{"formula": "barium zinc oxysulfide (010) with an iron trigallide (001) overlayer", "xc": "ML-r²SCAN+rVV10 with HSE06 band edges", "valence offset (film less substrate) [eV]": 2.1}
{"formula": "aluminum fluoride (01-12) with a lithium fluoride (100) overlayer, lattice match 3", "xc": "ML-r²SCAN+rVV10 with HSE06 band edges", "valence offset (film less substrate) [eV]": 2.5}
{"formula": "Fm-3m RbBr(110) on Fm-3m BaS(100)", "xc": "ML-r²SCAN+rVV10 with HSE06 band edges", "valence offset (film less substrate) [eV]": -1.6}
{"formula": "P63/m Ca5P3O12F(11-20) on Pnma GeSe(001), fit 2", "xc": "ML-r²SCAN+rVV10 with HSE06 band edges", "valence offset (film less substrate) [eV]": -3.1}
{"formula": "cubic carbon(111) with a Cu2HgSiSe4(010) overlayer", "xc": "ML-r²SCAN+rVV10 with HSE06 band edges", "valence offset (film less substrate) [eV]": 0.8}
{"formula": "Pna21 MgSiN2(100) on Pmn21 AgCd2GaS4(110)", "xc": "ML-r²SCAN+rVV10 with HSE06 band edges", "valence offset (film less substrate) [eV]": -0.5}
{"formula": "OsAl2(101) with an YCuS2(101) overlayer", "xc": "ML-r²SCAN+rVV10 with HSE06 band edges", "valence offset (film less substrate) [eV]": -1.5}
{"formula": "tellurium(10-10) with a SiC2N4(111) overlayer", "xc": "ML-r²SCAN+rVV10 with HSE06 band edges", "valence offset (film less substrate) [eV]": -2.0}
{"formula": "Mg2PN3(100) with a bismuth niobate (010) overlayer", "xc": "ML-r²SCAN+rVV10 with HSE06 band edges", "valence offset (film less substrate) [eV]": -2.0}
{"formula": "lutetium nitride (100) with a cobalt aluminate (111) overlayer, lattice match 2", "xc": "ML-r²SCAN+rVV10 with HSE06 band edges", "valence offset (film less substrate) [eV]": -1.9}
{"formula": "Pcca BiGaO3(001) on P-4m2 HgCdTe2(100) [zincblende (110)], fit 2", "xc": "ML-r²SCAN+rVV10 with HSE06 band edges", "valence offset (film less substrate) [eV]": -2.0}
{"formula": "thulium oxysulfide (0001) with a NdRhO3(001) overlayer, lattice match 2", "xc": "ML-r²SCAN+rVV10 with HSE06 band edges", "remark": "4f levels left out", "valence offset (film less substrate) [eV]": 0.1}
{"formula": "R-3m NaErS2(10-14) on Pm-3m SrTiO3(100), fit 2", "xc": "ML-r²SCAN+rVV10 with HSE06 band edges", "remark": "4f levels left out", "valence offset (film less substrate) [eV]": 1.7}
{"formula": "Ag2BaSnSe4(010) with a cadmium chloride (0001) overlayer", "xc": "ML-r²SCAN+rVV10 with HSE06 band edges", "valence offset (film less substrate) [eV]": -3.8}
{"formula": "RbErS2(10-11) with a calcium sulfide (100) overlayer", "xc": "ML-r²SCAN+rVV10 with HSE06 band edges", "remark": "4f levels left out", "valence offset (film less substrate) [eV]": 0.6}
{"formula": "calcium molybdate (001) with a CaPdF6(01-12) overlayer", "xc": "ML-r²SCAN+rVV10 with HSE06 band edges", "valence offset (film less substrate) [eV]": -1.4}
{"formula": "silicon(110) with a silver aluminum telluride (110) overlayer, lattice match 3", "xc": "ML-r²SCAN+rVV10 with HSE06 band edges", "valence offset (film less substrate) [eV]": -0.5}
{"formula": "zinc hexafluorostannate (01-12) with a disilicon dinitride oxide (110) overlayer", "xc": "ML-r²SCAN+rVV10 with HSE06 band edges", "valence offset (film less substrate) [eV]": 2.8}
{"formula": "trigonal silica(01-11) with a MgSe2(110) overlayer", "xc": "ML-r²SCAN+rVV10 with HSE06 band edges", "valence offset (film less substrate) [eV]": 3.4}
{"formula": "lanthanum oxyfluoride (101) with a calcium oxide (100) overlayer", "xc": "ML-r²SCAN+rVV10 with HSE06 band edges", "valence offset (film less substrate) [eV]": 0.8}
{"formula": "P3121 BiPO4(0001) on P-3m1 SrMg2Bi2(0001)", "xc": "ML-r²SCAN+rVV10 with HSE06 band edges", "valence offset (film less substrate) [eV]": -4.0}
{"formula": "SrCaSn(001) with a boron carbide (010) overlayer", "xc": "ML-r²SCAN+rVV10 with HSE06 band edges", "valence offset (film less substrate) [eV]": -1.7}
{"formula": "gallium arsenide (110) with a MgMoN2(0001) overlayer, lattice match 2", "xc": "ML-r²SCAN+rVV10 with HSE06 band edges", "valence offset (film less substrate) [eV]": 1.1}
{"formula": "SrO3(001) [P-421m] with a tetragonal hafnium oxide (001) overlayer", "xc": "ML-r²SCAN+rVV10 with HSE06 band edges", "valence offset (film less substrate) [eV]": -1.0}
{"formula": "gallium antimonide (100) with a strontium bismuth tantalate (100) overlayer", "xc": "ML-r²SCAN+rVV10 with HSE06 band edges", "valence offset (film less substrate) [eV]": -3.3}
{"formula": "P42/nmc HfO2(001) on F-43m BAs(100)", "xc": "ML-r²SCAN+rVV10 with HSE06 band edges", "valence offset (film less substrate) [eV]": -4.8}
{"formula": "silver thiophosphate (100) with a lanthanum copper oxysulfide (102) overlayer", "xc": "ML-r²SCAN+rVV10 with HSE06 band edges", "valence offset (film less substrate) [eV]": 1.0}
{"formula": "Cu2MgSiS4(110) with an argon(111) overlayer", "xc": "ML-r²SCAN+rVV10 with HSE06 band edges", "valence offset (film less substrate) [eV]": -5.5}
{"formula": "tin dioxide (110) with a calcium zirconate (010) overlayer", "xc": "ML-r²SCAN+rVV10 with HSE06 band edges", "valence offset (film less substrate) [eV]": 0.2}
{"formula": "cubic zinc sulfide (110) with a lead fluorobromide (001) overlayer", "xc": "ML-r²SCAN+rVV10 with HSE06 band edges", "valence offset (film less substrate) [eV]": -1.0}
{"formula": "barium stannate (110) with a strontium hydride bromide (001) overlayer", "xc": "ML-r²SCAN+rVV10 with HSE06 band edges", "valence offset (film less substrate) [eV]": 1.1}
{"formula": "chromium(III) chloride (0001) with a zirconium disulfide (0001) overlayer", "xc": "ML-r²SCAN+rVV10 with HSE06 band edges", "valence offset (film less substrate) [eV]": 1.5}